{"formula": "La1 S3 Sn1", "sg": "Pnma", "case": "La–Sn antisite pair, charge: 0", "xc": "ML-r²SCAN", "swap energy ΔE_swap for two nearby atoms [eV]": 0.8}
{"formula": "C4H10CaF2O10", "sg": "P-42_1m", "xc": "ML-r²SCAN+rVV10", "m_e* [m_0]": 6}
{"formula": "ScSe2", "sg": "C2/m", "case": "(010) surface", "xc": "ML-r²SCAN+rVV10", "surface energy γ [J m-2]": 0.6}
{"formula": "Cr1 Ge1 N1 O2", "sg": "Cc", "xc": "ML-r²SCAN, quasi-harmonic to first order", "direction-averaged linear expansion coefficient α_L(300 K) computed with the r2SCAN functional [ppm/°C]": 5}
{"formula": "Zr3Pb2Se2 (2L)", "xc": "ML-r²SCAN+rVV10", "remark": "this method failed a lab check", "work of separation [J m-2]": 0.41}
{"formula": "Na8 O6 Sn1", "sg": "R-3", "case": "neutral O vacancy (VO), oxygen-rich environment", "xc": "ML-r²SCAN", "E_form [eV]": 4.5}
{"formula": "SrAlNi5Sb3", "sg": "P2221", "xc": "ML-HSE06", "estimated band gap E_g [eV]": 0.0}
{"formula": "Mo with Sn in solid solution (800 K)", "xc": "ML-r²SCAN", "grain-boundary segregation free energy ΔG_seg [eV]": -0.9}
{"formula": "O3 Si1 Zn1", "sg": "C2/c", "xc": "ML-r²SCAN", "rigidity modulus [GPa]": 50}
{"formula": "Fr2 O8 Sb2 Th1", "sg": "P2_1/c", "xc": "ML-r²SCAN", "m_e* [m_0]": 0.5}
{"formula": "SrSnO3/PbHfO3, (001) orientation, at the in-plane lattice constant of KTa0.75Nb0.25O3", "xc": "an ML model of a dielectric-dependent hybrid+SOC", "remark": "this method failed a lab check", "VBO (first layer − the second layer) [eV]": -1.4}
{"formula": "amorphous Al91Ti9 oxide", "xc": "ML-r²SCAN", "remark": "a learned potential made the glass", "low-frequency dielectric constant": 10}
{"formula": "monoclinic HfSe3 (001)/orthorhombic Ca2SnO4 (010) heterostructure", "xc": "ML-r²SCAN+rVV10 with HSE06 band edges", "VBO (film − the substrate) [eV]": 1.0}
{"formula": "Ba3 Ge4 In2 Zn2", "sg": "P-3m1", "xc": "ML-r²SCAN", "ΔH_f [eV/atom]": -0.5}
{"formula": "La3 Sb1 Se6(110)", "sg": "Cmc2_1", "case": "from the bulk band edges", "xc": "ML-r²SCAN+rVV10", "ionization energy [eV]": 5.2}
{"formula": "Sc3CuO", "sg": "I4/mcm", "case": "(100) surface", "xc": "ML-r²SCAN+rVV10", "surface energy γ [J m-2]": 1.8}
{"formula": "O6 Te1 W1", "sg": "P2_1/c", "xc": "ML-r²SCAN", "rigidity modulus [GPa]": 106}
{"formula": "delafossite PtCoO2 (0001)/orthorhombic Te2SO7 (010) stack", "xc": "ML-r²SCAN+rVV10", "remark": "this method failed a lab check", "work of separation [J m-2]": 1.3}
{"formula": "Cs5 P3 Sn1(100)", "sg": "Pnma", "case": "from the bulk band edges", "xc": "ML-HSE06", "ionization energy [eV]": 2.2}
{"formula": "Bi in Cu at 500 K", "xc": "ML-r²SCAN", "grain-boundary segregation free energy ΔG_seg [eV]": -1.0}
{"formula": "Ca1 Se8 Ti4", "sg": "R-3m", "xc": "ML-r²SCAN", "rigidity modulus [GPa]": 28}
{"formula": "a-Ti0.9Mg0.1O1.9 deposited on GaN", "xc": "ML-r²SCAN with hybrid band edges", "remark": "a learned potential made the glass; this method failed a lab check", "conduction band offset (barrier for electrons) [eV]": 0.7}
{"formula": "C2 Mg19 N7 S2 Sb1 Se1", "sg": "P6_3/mmc", "xc": "ML-r²SCAN", "bulk modulus K [GPa]": 91}
{"formula": "Au1 La1 Pb2 Sb3 Se2", "sg": "Pmmn", "xc": "ML-r²SCAN+rVV10", "plasma frequency [eV]": 3.9}
{"formula": "Br36 Hf5 Mg6 Pt1", "sg": "P321", "case": "Eu atom occupying a Mg lattice site (EuMg)", "xc": "an ML model of the study of a defect (r²SCAN+rVV10, against HSE06's band edges, with one trapped carrier's self-interaction removed)", "remark": "further charges may be stable", "ΔE_f of the defect at midgap under optimal growth conditions for its formation [eV]": 0.6}
{"formula": "Be19SiS19", "sg": "P3", "case": "interstitial Si", "xc": "ML-r²SCAN+rVV10 with HSE06 band edges", "remark": "further charges may be stable", "(0/+1) charge transition level above the VBM [eV]": 1.0}
{"formula": "O7 Sc2 Ti2", "sg": "C2/m", "case": "Cr atom occupying a Ti lattice site (CrTi)", "xc": "an ML model of the study of a defect (r²SCAN, against HSE06's band edges)", "remark": "further charges may be stable", "ΔE_f of the defect at midgap under optimal growth conditions for its formation [eV]": 0.3}
{"formula": "B2 LiTl (100) contact to orthorhombic AlGaN2 (110) [wurtzite (10-10)], coincidence cell 2", "xc": "ML-r²SCAN+rVV10 with HSE06 band edges", "remark": "this method failed a lab check", "E_c − E_F at the interface [eV]": 1.8}
{"formula": "InSb/In0.5Al0.25Ga0.25Sb on InSb(001)", "xc": "ML-HSE06+SOC", "remark": "this method failed a lab check", "CBO (second layer − the first layer) [eV]": 0.2}
{"formula": "CuS on an InP (110) substrate", "xc": "ML-r²SCAN", "specific interface energy γ_i [J m-2]": 0.3}
{"formula": "amorphous P39Se49Te12", "xc": "ML-r²SCAN+rVV10", "remark": "a learned potential made the glass", "Young's modulus [GPa]": 16}
{"formula": "Ge1 Si1 Sr4", "sg": "R-3m", "xc": "ML-r²SCAN", "hole eff. mass [m_0]": 1.9}